Estimated by a model fitted to DFT

| crystal | functional | remark | W_sep [J m⁻²] |
|---|---|---|---|
| Cu (110)/rhombohedral Ga2O3 (10-11) junction | ML-estimated r2SCAN+rVV10 | this method failed a lab check: work of separation | 1.57 |
| NbB (111)/LaBr3 (11-20) junction | ML-estimated r2SCAN+rVV10 | this method failed a lab check: work of separation | 0.78 |